interface of BaSnO3 with CaZr0.75Ti0.25O3 on KTaO3(001); an ML model of a dielectric-dependent hybrid+SOC (remark: this method failed a lab check); conduction band offset ΔEc (positive if lower in BaSnO3): 1.67 eV
orthorhombic CaZnMg2 (No. 63), (100) slab; ML-r2SCAN meta-GGA; workfunction: 3.32 eV
Tl3Y2BiS6 (C2/m), (20-1) surface; ML-r2SCAN+rVV10; valence band maximum below the vacuum level: 4.79 eV
triclinic PrLaCr2O6 (No. 1); ML-r2SCAN+U; CBM effective mass: 1.43 m_0
CsPbF3(110) with a Cu2HgGeS4(001) overlayer; ML-r2SCAN+rVV10 with HSE06 band edges; valence band offset ΔEv (positive if lower in CsPbF3): 0.31 eV
Ca6As3P (P21/c); ML-r2SCAN+rVV10; elastic shear modulus: 18.3 GPa
rhombohedral AuCrF6 (No. 148); ML-r2SCAN+U; mh: 4.4 m_0
Sr2Pt2Al (Immm); ML-r2SCAN meta-GGA; compression modulus: 72 GPa
C20H30S4O10 (P-1); ML-r2SCAN+rVV10; CBM effective mass: 6.8 m_0
a-MoSi (atomic ratio Mo:Si = 73:27); ML-r2SCAN meta-GGA (remark: a learned potential made the glass; the modulus is about 15% above a fully relaxed glass's); E: 203 GPa
monoclinic NaTb2OsO6 (No. 14), (100) slab; ML-r2SCAN meta-GGA; surface formation energy: 1.31 J/m^2
monoclinic C8H8Zn2N8 (No. 14), boron on the nitrogen site; ML-HSE06 hybrid DFT (remark: further charges may be stable); ε(+/0) − Ev: 1.36 eV
a-TaCo (atomic ratio Ta:Co = 65:35); ML-r2SCAN meta-GGA (remark: a learned potential made the glass); formation energy E_f: 0.05 eV atom⁻¹
Mg2Zn6Se3SO4 (Pm); ML-GW (G₀W₀@r2SCAN); estimated electronic band gap: 3.11 eV
monoclinic Y4TmHPb2O11 (No. 4), (100) slab; ML-r2SCAN meta-GGA; surface formation energy: 0.78 J/m^2
tetragonal Ac3Zn8OsPd2 (No. 87); ML-r2SCAN meta-GGA; electron-phonon resistivity at 300 K: 62 μΩ·cm